Approximate values: calculated results with some random noise added.

What does approximate r²SCAN give for the segregation energy relative to bulk germanium of Sb in place of Ge at the interface of GaAs on Ge(001) (0.78×10¹⁴ per cm²)? -0.2 eV.
What does approximate HSE06 give for the ΔE_seg (Si0.75Ge0.25 bulk → interface) of Sb_Ge or Sb_Si at the interface between Si and the Si0.75Ge0.25(001) substrate (areal density 1.66 × 10¹⁴ cm⁻²) (remark: the alloy is an ordered stand-in)? about 0.06 eV.
Result for diffusion of interstitial Cl in bulk 2H-tungsten diselenide (-1 charge state) (remark: r2SCAN's barrier changed by -0.29 eV from the smaller supercell to the larger, so it may not be converged in the cell's size), approximate r²SCAN level, migration energy for two-dimensional diffusion in the (0 0 1) plane: about 1.48 eV.
At the approximate HSE06 level, the ΔE_seg (Si0.75Ge0.25 bulk → interface) for N substituting for Ge or Si at the Si0.75Ge0.25/Si(001) heterointerface (areal density 1.69 × 10¹⁴ cm⁻²) (remark: another sort of site lies lower; the alloy is an ordered stand-in; a nearly equal site gives another shift) is about 0.0 eV.
Our approximate r2SCAN+rVV10 estimate of the work of interfacial separation for a TlF(001) (Pbcm)/OsP2(001) (Pnnm) stack is about 0.92 J m⁻².
The E_bind (Fermi energy at the valence band edge, positive if bound) for the N-Si pair (NAs–SiGa) in gallium(III) arsenide (GaAs), according to approximate HSE06, is about -0.4 eV.
For the ε(0/-) − E_v of Ca substituting for La (CaLa) in rhombohedral LAO, approximate HSE06 yields 0.30 eV.
Estimated φ_Bn for the interface between AuCu3 and GaN(000-1) (remark: this method failed its lab check) (approximate r2SCAN with HSE06 band edges): 2.39 eV.
The entry for the Be-Mg pair (BeGa–MgGa) in gallium(III) nitride (GaN) (remark: the host may rearrange around Be_Ga–Mg_Ga(+1)) records the approximate HSE06 ε(+/-) − E_v as 0.38 eV.
The φ_Bp for the Mo(110) (Im-3m)/KSnAs(10-10) (P63mc) interface (remark: this method failed a lab check: a barrier's change between two metals on one substrate), according to approximate r2SCAN+rVV10 with HSE06 band edges, is 0.0 eV.
In the approximate r2SCAN+rVV10 description of an Y2GeO5(10-1) (C2/c)/Ag3PS4(100) (Pmn21) stack, the work of interfacial separation is 0.87 J m⁻².
Approximate HSE06 predicts the E_bind (F_O[+] + v_O[-] -> (F_O-v_O)[0], positive if bound) for the F-vacancy pair (FO–VO) in HZO (HfZrO4) (Pc, ordered alloy structure) to be 0.23 eV.
Evaluating the energy on the substitutional site in the interior of Ge relative to the main interface site for Tl substituting for Ge at the interface between GaAs and the Ge(110) substrate (areal density 1.46 × 10¹⁴ cm⁻²) with approximate r²SCAN gives about 0.15 eV.
We report the approximate HSE06 [0 0 1] migration barrier for Al migration by the interstitial mechanism in ZrSiO4 (I41/amd, zircon-type, charge +3) as 0.75 eV.
Approximate r2SCAN+rVV10 with HSE06 band edges | the YZn(100) (Pm-3m)/Sr3Sn2O7(100) (Cmcm) interface (remark: this method failed a lab check: a barrier's change between two metals on one substrate) | φ_Bn | -0.26 eV
In this work, the E_c − ε(0/-) for S substituting for O (SO) in quartz (silicon dioxide) (P3221) (remark: at or just beyond a band edge in HSE06) at the approximate HSE06 level is about -0.84 eV.
